compound & symmetry & case & theory & remark & result \\
\hline
C2/m CuAl(001) on an I4₁/a CaZnF₄(101) substrate & - & - & ML-r²SCAN+rVV10 with HSE06 band edges & this method failed a lab check & electron Schottky barrier 1.63 eV \\
Sr₃Pd₄Sn₄(001) slab & Immm, #71 & - & ML-DFT-PBEsol & - & electron work function 3.12 eV \\
a-H₂₇N₄₂Se₃₁ (ρ = 2.455 g/cm³) & - & - & ML-r²SCAN+rVV10 & a learned potential made the glass & Young's modulus of elasticity 76 GPa \\
Mg₂TeSe₃·7H₂O & P1̄, #2 & - & ML-DFT-HSE06 & - & estimated band gap 2.80 eV \\
Y₃GaO₆ & R3̄, #148 & Mg substituting for Ga, Δμ at the growth limit of lowest defect ΔHf & ML-r²SCAN with HSE06 band edges & further charges may be stable & formation energy with the Fermi level at midgap -0.38 eV \\
Mg₃Mo–ZrO₂ interface & - & - & ML-DFT-r2SCAN & a learned potential made the glass & work of adhesion Wad for rigid separation 2.02 J m⁻² \\
GaN with a Zr₀.₉Nb₀.₁O₂.₀₅ overlayer & - & - & ML-r²SCAN with hybrid band edges & a learned potential made the glass; this method failed a lab check & conduction band offset (CBO, the insulator relative to the semiconductor) 1.13 eV \\
Dy₉Ta₂Fe₂Sn₃B₅ & P31m, #157 & - & ML-DFT-r2SCAN & - & bulk resistivity at room temperature 98 μΩ-cm \\
Sr2AsSbTe2 & Pnma & - & ML-r²SCAN+rVV10 & - & modulus of rigidity 20.6 GPa \\
AlCu–Al₂O₃ interface, interfacial oxygen 4.5 nm⁻² & - & - & ML-DFT-r2SCAN & a learned potential made the glass & work of adhesion Wad for rigid separation 3.04 J m⁻² \\
Zr₂TiNb₁₂S₁₂ & R3̄m, #166 & - & ML-DFT-r2SCAN & - & estimated band gap 0.00 eV \\
GeRu₃Pb₂SeO₁₂ & P1, #1 & - & ML-DFT-r2SCAN & - & heat of formation -1.20 eV atom⁻¹ \\
K₉Tl₄As₇ & Pnma, #62 & temperature: 300 & ML-r²SCAN+rVV10 & - & lattice contribution to the thermal conductivity at 300 K (directional average, single isotope per element, r2SCAN + BTE) 0.45 W m-1 K-1 \\
NiPdO₃ & P2₁/c, #14 & - & ML-DFT-r2SCAN & - & ε_elec from r2SCAN 11.5 \\
amorphous In20Se72Te8 & - & - & ML-r²SCAN+rVV10 & a learned potential made the glass & Young's modulus of elasticity 21.9 GPa \\
CuGa₂AsSe₂(100) slab & I4̄m2, #119 & from the bulk band edges & ML-DFT-r2SCAN & - & valence band maximum below the vacuum level 4.77 eV \\
a-S₃₄Si₁₃Te₅₃ & - & - & ML-r²SCAN+rVV10 & a learned potential made the glass & formation energy -0.12 eV atom⁻¹ \\
Mg5TeO3S & R3m & - & ML-r²SCAN+rVV10 & - & estimated band gap 0.27 eV \\
amorphous In51W33Ge16 oxide & - & - & ML-DFT-r2SCAN & a learned potential made the glass & dielectric constant κ (static) 12.8 \\
a-Hf₀.₇₁Mg₀.₁₈Si₀.₁₁O₁.₈₂ & - & - & ML-r²SCAN+rVV10 & a learned potential made the glass & density (d) 7.93 g cm⁻³ \\
V(110) on top of Si₂N₂O(110) & - & - & ML-r²SCAN+rVV10 with HSE06 band edges & - & electron Schottky barrier 3.51 eV \\
full-Heusler Sr₂AuBi & - & - & ML-r²SCAN+rVV10 & without LO-TO splitting & highest-frequency Γ mode without LO–TO splitting 119 1/cm \\
Sr₃As₄(011) slab & Fdd2, #43 & - & ML-DFT-r2SCAN & - & specific surface energy 0.59 J m⁻² \\
Rh solute in Cu at 650 K & - & - & ML-DFT-r2SCAN & - & ΔG_seg (bulk → GB) -0.13 eV \\
KEuF4 & Pnma & - & ML-DFT-r2SCAN & without LO-TO splitting & highest-frequency Γ mode without LO–TO splitting 442 1/cm \\
a-Hf₀.₄₃Te₀.₄₂Lu₀.₁₅O₁.₉₂₅ & - & - & ML-r²SCAN+rVV10 & a learned potential made the glass & Young's modulus of elasticity 78 GPa \\
Hf₄Zn₉Ni₄₈Rh₃ & P4/mmm, #123 & - & ML-DFT-r2SCAN & - & bulk resistivity at room temperature 22.6 μΩ-cm \\
MgSc₂Ga₂O₇ & P6₃mc, #186 & - & ML-DFT-HSE06 & - & electronic dielectric constant 3.60 \\
HfCoC2 & Amm2 & - & ML-DFT-r2SCAN & - & B0 244 GPa \\
Pt3CTe & P21/c & (010) surface & ML-r²SCAN+rVV10 & - & electron work function 4.77 eV \\
Cs₂SnSeS₂ & C2/m, #12 & - & ML-DFT-HSE06 & - & estimated band gap 3.17 eV \\
ordered HgSe₀.₅S₀.₅ & P3m1, #156 & interstitial Se & ML-DFT-HSE06 & further charges may be stable & (0/1+) donor level above the valence band 0.18 eV \\